the interface of SrZr$_{0.25}$Hf$_{0.75}$O$_3$ with KNbO$_3$, coherently strained to (001)-oriented CaHfO$_3$ was studied in an ML model of a dielectric-dependent hybrid with spin–orbit coupling (remark: this method failed a lab check), where its electron barrier from the first layer into the second equals -2.88 eV.

Within ML-TASK, RbAgZn3O4 in Cm is found to have an estimated band gap of 1.87 eV.